Surrogate-model predictions

Calculations on the Li-Ti pair (Li_{Hf}–Ti_{Hf}) in monoclinic ordered Hf₀.₅Zr₀.₅O₂ (No. 7) (compositionally ordered alloy) with ML-predicted hybrid DFT (HSE06) yield an Eb for Li_{Hf}³⁻ + Ti_{Hf}⁻ → (Li_{Hf}–Ti_{Hf})⁴⁻ (> 0 is attractive) of -0.32 eV. With estimated hybrid DFT (HSE06), we obtain for the P-Cu pair (P_{O}–Cuᵢ) in α-quartz silicon(IV) oxide an Eb for P_{O}⁻ + Cuᵢ⁺ → (P_{O}–Cuᵢ)⁰ (> 0 is attractive) of 2.21 eV. With estimated hybrid DFT (HSE06), we obtain for the P-Cr pair (P_{Si}–Crᵢ) in diamond cubic elemental silicon an Eb for n-type limit, EF = Ec (> 0 is attractive) of 0.16 eV. With ML-predicted hybrid DFT (HSE06), we obtain for the Ni-Ti pair (Ni_{Al}–Ti_{Al}) in sapphire (aluminum(III) oxide) an Eb for neutral pair from neutral constituents (> 0 is attractive) of 2.66 eV. Calculations on the In-Cu pair (In_{Si}–Cuᵢ) in 4H-carborundum (No. 186) with ML-predicted hybrid DFT (HSE06) yield an Eb for p-type limit, EF = Ev (> 0 is attractive) of 0.4 eV. Calculations on the Fe-vacancy pair (Fe_{In}–V_{O}) in monoclinic indium gallium zinc oxide (No. 10) (compositionally ordered alloy) with ML-predicted hybrid DFT (HSE06) yield an Eb for neutral pair from neutral constituents (> 0 is attractive) of 0.67 eV. Calculations on the As-Mg pair (As_{N}–Mg_{Al}) in wurtzite aluminium nitride with ML-predicted hybrid DFT (HSE06) yield an Eb for As_{N}³⁺ + Mg_{Al}⁰ → (As_{N}–Mg_{Al})³⁺ (> 0 is attractive) of 2.3 eV. With ML-hybrid DFT (HSE06), we obtain for the Cu-O pair (Cu_{Ge}–O_{Ge}) in germanium-I an Eb for Cu_{Ge}⁻ + O_{Ge}²⁺ → (Cu_{Ge}–O_{Ge})⁺ (> 0 is attractive) of 1.77 eV. Calculations on the N-Na pair (N_{O}–Na_{In}) in bixbyite diindium trioxide with ML-hybrid DFT (HSE06) yield an Eb for N_{O}⁴⁺ + Na_{In}²⁻ → (N_{O}–Na_{In})²⁺ (> 0 is attractive) of 3.68 eV. Calculations on Be on Sn's site next to Ti on Sn's site in alpha-SnO (P4/nmm) with estimated hybrid DFT (HSE06) yield an Eb for Be_{Sn}⁰ + Ti_{Sn}⁰ → (Be_{Sn}–Ti_{Sn})⁰ (> 0 is attractive) of 0.06 eV. With surrogate hybrid DFT (HSE06), we obtain for Sr on Si's site next to Ti on Si's site in β-Si3N4 (P63/m) an Eb for Sr_{Si}⁻ + Ti_{Si}⁰ → (Sr_{Si}–Ti_{Si})⁻ (> 0 is attractive) of 0.46 eV. Calculations on O on N's site next to O on Si's site in Si2N2O (Cmc21) with estimated hybrid DFT (HSE06) yield an Eb for O_{N}⁺ + O_{Si}⁰ → (O_{N}–O_{Si})⁺ (> 0 is attractive) of 2.15 eV. Calculations on the Al-Si pair (Al_{Zr}–Si_{Zr}) in monoclinic zirconium(IV) oxide (No. 14) with ML-predicted hybrid DFT (HSE06) yield an Eb for n-type limit, EF = Ec (> 0 is attractive) of 0.14 eV. Calculations on the Mo-Y pair (Mo_{Hf}–Y_{Hf}) in monoclinic hafnium(IV) oxide with ML-predicted hybrid DFT (HSE06) yield an Eb for Mo_{Hf}⁻ + Y_{Hf}⁻ → (Mo_{Hf}–Y_{Hf})²⁻ (> 0 is attractive) of -0.19 eV. Calculations on the F-Ni pair (F_{O}–Niᵢ) in cubic magnesium monoxide (No. 225) with estimated hybrid DFT (HSE06) yield an Eb for F_{O}⁺ + Niᵢ²⁺ → (F_{O}–Niᵢ)³⁺ (> 0 is attractive) of -0.95 eV. Calculations on the Fe-O pair (Fe_{In}–Oᵢ) in cubic indium monophosphide (No. 216) with estimated hybrid DFT (HSE06) yield an Eb for neutral pair from neutral constituents (> 0 is attractive) of 0.24 eV. Calculations on F on O's site next to Ga on O's site in ceria (CeO2) (Fm-3m) with surrogate hybrid DFT (HSE06) yield an Eb for F_{O}⁺ + Ga_{O}⁻ → (F_{O}–Ga_{O})⁰ (> 0 is attractive) of 0.53 eV. With ML-predicted hybrid DFT (HSE06), we obtain for the Ga-Cr pair (Ga_{Ge}–Crᵢ) in rutile germanium(IV) oxide (No. 136) an Eb for neutral pair from neutral constituents (> 0 is attractive) of 3.8 eV. Calculations on Na on Ca's site next to W on Ca's site in CaF2 (Fm-3m) with ML-estimated hybrid DFT (HSE06) yield an Eb for Na_{Ca}⁰ + W_{Ca}²⁺ → (Na_{Ca}–W_{Ca})²⁺ (> 0 is attractive) of 0.28 eV. Calculations on the Cu-Nb pair (Cu_{Ti}–Nb_{Ti}) in anatase titanium(IV) oxide with ML-hybrid DFT (HSE06) yield an Eb for Cu_{Ti}²⁻ + Nb_{Ti}⁺ → (Cu_{Ti}–Nb_{Ti})⁻ (> 0 is attractive) of 0.31 eV. With ML-hybrid DFT (HSE06), we obtain for the Se-Sr pair (Se_{S}–Sr_{W}) in 2H-tungsten(IV) sulfide (No. 194) an Eb for EF = Ev + Eg/2 (> 0 is attractive) of -0.05 eV. With estimated hybrid DFT (HSE06), we obtain for the In-Mn pair (In_{Ga}–Mn_{Ga}) in cubic gallium monoarsenide an Eb for In_{Ga}⁰ + Mn_{Ga}⁰ → (In_{Ga}–Mn_{Ga})⁰ (> 0 is attractive) of 0.07 eV. Calculations on the As-Cu pair (As_{Se}–Cu_{Zn}) in zinc-blende ZnSe with ML-hybrid DFT (HSE06) yield an Eb for neutral pair from neutral constituents (> 0 is attractive) of 0.64 eV. Calculations on Ca on Ga's site next to a vacancy of Ga in zinc-blende GaP (F-43m) with ML-predicted hybrid DFT (HSE06) yield an Eb for Ca_{Ga}⁻ + V_{Ga}⁻ → (Ca_{Ga}–V_{Ga})²⁻ (> 0 is attractive) of 0.34 eV. Calculations on the Ba-Zr pair (Ba_{Ga}–Zr_{Ga}) in monoclinic gallium sesquioxide with surrogate hybrid DFT (HSE06) yield an Eb for neutral pair from neutral constituents (> 0 is attractive) of 3.49 eV. Calculations on the Mn-Y pair (Mn_{Si}–Y_{Zr}) in zircon (ZrSiO₄) with estimated hybrid DFT (HSE06) yield an Eb for Mn_{Si}³⁺ + Y_{Zr}⁻ → (Mn_{Si}–Y_{Zr})²⁺ (> 0 is attractive) of 0.98 eV. Calculations on the B-Sc pair (B_{Si}–Sc_{Si}) in zinc-blende Si₀.₅Ge₀.₅ (No. 216) (compositionally ordered alloy) with ML-hybrid DFT (HSE06) yield an Eb for p-type limit, EF = Ev (> 0 is attractive) of -0.18 eV. Calculations on the Ag-Cl pair (Ag_{Zn}–Clᵢ) in sphalerite (zinc monosulfide) with ML-predicted hybrid DFT (HSE06) yield an Eb for Ag_{Zn}⁰ + Clᵢ⁺ → (Ag_{Zn}–Clᵢ)⁺ (> 0 is attractive) of 0.42 eV. Calculations on the Ge-Na pair (Ge_{Y}–Naᵢ) in bixbyite yttrium sesquioxide with ML-estimated hybrid DFT (HSE06) yield an Eb for EF = Ev + Eg/2 (> 0 is attractive) of 0.26 eV. With ML-hybrid DFT (HSE06), we obtain for the Ti-vacancy pair (Ti_{Ga}–V_{As}) in CuAu-I ordered In₀.₅Ga₀.₅As (No. 115) (compositionally ordered alloy) an Eb for EF = Ev + Eg/2 (> 0 is attractive) of -0.22 eV. With ML-estimated hybrid DFT (HSE06), we obtain for Zn on Cu's site next to interstitial Fe in Cu2O (Pn-3m) an Eb for neutral pair from neutral constituents (> 0 is attractive) of 0.62 eV. With ML-hybrid DFT (HSE06), we obtain for Lu on Ga's site next to interstitial N in wurtzite GaN (P63mc) an Eb for Lu_{Ga}⁰ + Nᵢ²⁺ → (Lu_{Ga}–Nᵢ)²⁺ (> 0 is attractive) of 0.2 eV.